// monoclinic Ca2Gd2O5 (C2/c): ML-estimated fundamental gap is 7.64 electronvolts

// KB3Sb2S10: ML-estimated fundamental gap is 2.77 electronvolts

// Zn5.33GaSn0.67O8: ML-estimated fundamental gap is 3.13 electronvolts

// In4Sn0.99Ba0.01S7: ML-estimated fundamental gap is 2.04 electronvolts

// Cu2Fe0.25V0.75SiS4: ML-estimated fundamental gap is 1.33 electronvolts

// Sm4TiSe4O0.8S3.2: ML-estimated fundamental gap is 0.39 electronvolts

// Ta1.8V1.2Co0.99S6: ML-estimated fundamental gap is 0.48 electronvolts

// LiFe4RhO8: ML-estimated fundamental gap is 1.89 electronvolts

// Ba8TeRh2O14 (C2/m): ML-estimated fundamental gap is 1.76 electronvolts

// RbSbAs2Se6: ML-estimated fundamental gap is 1.25 electronvolts

// Na2AgBi(IH2)2: ML-estimated fundamental gap is 1.51 electronvolts